{"compound": "MnAg", "space_group": "#123", "system": "V_Mn migration, path: the easiest", "method": "ML-r2SCAN on a learned potential's paths", "migration barrier [eV]": 0.72}
{"compound": "antimony telluride", "space_group": "#12", "system": "diffusion of interstitial Te, path: the easiest", "method": "ML-r2SCAN+rVV10 on a learned potential's paths", "migration barrier [eV]": 0.22}
{"compound": "MnCdPtS3", "space_group": "#5", "system": "V_Mn migration, ion charge: 2, path: the easiest", "method": "ML-HSE06 on a learned potential's paths", "migration barrier [eV]": 0.95}
{"compound": "Ba2HfSe4", "space_group": "#55", "system": "V_Se migration, ion charge: -2, path: the easiest", "method": "ML-HSE06 on a learned potential's paths", "migration barrier [eV]": 0.75}
{"compound": "Ca6Sc2O", "space_group": "Fm-3m", "system": "O migration by the interstitial mechanism, path: the easiest", "method": "ML-r2SCAN on a learned potential's paths", "migration barrier [eV]": 1.28}
{"compound": "magnesium metastannate", "space_group": "#11", "system": "V_O migration, ion charge: -2, path: the easiest", "method": "ML-r2SCAN on a learned potential's paths", "migration barrier [eV]": 0.92}
{"compound": "Rb2Li5B7O14", "space_group": "#40", "system": "V_O migration, ion charge: -2, path: the easiest", "method": "ML-HSE06 on a learned potential's paths", "migration barrier [eV]": 0.80}
{"compound": "NaLiCrO4", "space_group": "Cmcm", "system": "Li migration by the vacancy mechanism, charge: 2, path: the easiest", "method": "ML-r2SCAN on a learned potential's paths", "migration barrier [eV]": 0.79}
{"compound": "PdPtAuBi", "space_group": "#216", "system": "V_Pt migration, path: the easiest", "method": "ML-r2SCAN on a learned potential's paths", "migration barrier [eV]": 0.88}
{"compound": "Ti3Co3PtO10", "space_group": "P21/c", "system": "Co migration by the vacancy mechanism, charge: 2, path: the easiest", "method": "ML-r2SCAN+U on a learned potential's paths", "migration barrier [eV]": 1.21}
{"compound": "Cr4O5", "space_group": "Cmcm", "system": "O migration by the vacancy mechanism, charge: -2, path: the easiest", "method": "ML-r2SCAN+U on a learned potential's paths", "migration barrier [eV]": 1.02}
{"compound": "Hf2NbBi", "space_group": "P4/mmm", "system": "Hf migration by the vacancy mechanism, path: the easiest", "method": "ML-r2SCAN on a learned potential's paths", "migration barrier [eV]": 1.40}
{"compound": "NaMo2O2Cl6", "space_group": "C2/m", "system": "O migration by the vacancy mechanism, path: the easiest", "method": "ML-r2SCAN+U on a learned potential's paths", "migration barrier [eV]": 1.15}
{"compound": "nickel aluminate spinel", "system": "V_Ni migration, ion charge: 2, path: the easiest", "method": "ML-r2SCAN on a learned potential's paths", "migration barrier [eV]": 0.92}
{"compound": "RbTaO4", "space_group": "#2", "system": "V_Rb migration, ion charge: 2, path: the easiest", "method": "ML-HSE06 on a learned potential's paths", "migration barrier [eV]": 0.68}
{"compound": "PtBr2", "space_group": "Pnma", "system": "Br migration by the interstitial mechanism, charge: -1, path: the easiest", "method": "ML-HSE06 on a learned potential's paths", "migration barrier [eV]": 0.44}